Machine-learning estimates, not calculations

| formula | space group | case | theory | remark | result |
|---|---|---|---|---|---|
| α-quartz silicon dioxide | - | Hf–Te defect pair (Hf$_{\mathrm{Si}}$–Te$_{\mathrm{O}}$) | estimated HSE06 | - | binding energy (isolated defects minus complex) for Hf$_{\mathrm{Si}}^{0}$ + Te$_{\mathrm{O}}^{-}$ ⇌ (Hf$_{\mathrm{Si}}$–Te$_{\mathrm{O}}$)$^{-}$ 0.94 eV |
| silicon carbide | P6$_{3}$mc, hexagonal | migration of the Ta interstitial, 4H, q=+4 | estimated HSE06 | - | migration barrier 2.1 eV |
| c-boron nitride | - | Cl atom occupying a N lattice site next to the vanadium interstitial | estimated HSE06 | - | binding energy (isolated defects minus complex) for Cl$_{\mathrm{N}}^{+}$ + vanadium$_{\mathrm{i}}^{0}$ ⇌ (Cl$_{\mathrm{N}}$–vanadium$_{\mathrm{i}}$)$^{+}$ 2.52 eV |
| β-Ga2O3 | C2/m | P on Ga's site next to a vacancy of Ga | estimated HSE06 | shallow levels aren't counted | (-/0) acceptor level above the valence band 1.6 eV |
| α-aluminum oxide | - | Li–Na defect pair (Li$_{\mathrm{Al}}$–Na$_{\mathrm{i}}$) | estimated HSE06 | - | binding energy (isolated defects minus complex) for Fermi energy at mid-gap 1.48 eV |
| gallium(III) nitride | - | Be–Si defect pair (Be$_{\mathrm{Ga}}$–Si$_{\mathrm{N}}$) | ML-estimated HSE06 | shallow levels aren't counted | (-/0) acceptor level above the valence band 1.75 eV |
| CuAu-type GaInAs$_{2}$ | - | Mo–vacancy defect pair (Mo$_{\mathrm{Ga}}$–V$_{\mathrm{In}}$), ordered alloy | surrogate HSE06 | - | binding energy (isolated defects minus complex) for Fermi energy at the conduction band edge 0.63 eV |
| GeO2 | P42/mnm | S migration by the interstitial mechanism, rutile, charge -2 | surrogate r2SCAN | - | migration barrier 0.75 eV |
| zinc(II) selenide | - | migration of the S interstitial, q=+1 | ML-estimated HSE06 | - | migration barrier 0.74 eV |
| hafnia | P2$_{1}$/c, monoclinic | migration of the Pd interstitial, monoclinic, q=+2 | ML-estimated HSE06 | - | migration barrier 3.71 eV |
| bixbyite indium(III) oxide | Ia$\bar{3}$, cubic | Cl–Na defect pair (Cl$_{\mathrm{O}}$–Na$_{\mathrm{In}}$) | surrogate HSE06 | - | binding energy (isolated defects minus complex) for Cl$_{\mathrm{O}}^{+}$ + Na$_{\mathrm{In}}^{0}$ ⇌ (Cl$_{\mathrm{O}}$–Na$_{\mathrm{In}}$)$^{+}$ 0.87 eV |
| HfSiO4 | I41/amd | interstitial N next to interstitial Ni | estimated HSE06 | - | binding energy (isolated defects minus complex) for Fermi energy at the valence band edge -2.56 eV |